Learned estimates of DFT results for possibly hypothetical materials.

We ran ML-HSE06, on the structure from r2SCAN+rVV10 on NiO₂ (P3̄m1, #164) and found that its high-frequency dielectric constant (HSE06) is 9.2.
When CsLaS₂ (R3̄m, #166) is calculated with ML-r2SCAN+rVV10 and HSE06, the electronic dielectric constant is 4.35.
When La₄As₂S₉ (Pbcn, #60) is calculated with ML-r2SCAN and r2SCAN+rVV10, the electronic dielectric constant is 6.55.
We ran ML-r2SCAN on YZnSbO (P4/nmm) and found that its electronic dielectric constant is 10.4.